Estimates, from a fitted model

# ML-estimated workfunction [electron-volts]; ML-estimated point of fusion [kelvin]; ML-estimated ΔH_f [eV/atom]; ML-estimated highest phonon frequency [meV]
Mo9S26: 5.3 1026 -0.64 68
AlB6: 4.8 1685 -0.02 150
PtNi2: 5.1 1733 -0.09 33
Y2FeSe2O6: 4.7 1406 -2.3 97
TaB0.384N1.536: 4.4 2503 -1.1 110
P2SnTe4: 4.9 750 -0.07 32
Sn4SeBr6: 4.7 595 -0.76 23
Zn0.8Mg0.2Sn: 4.3 571 -0.08 25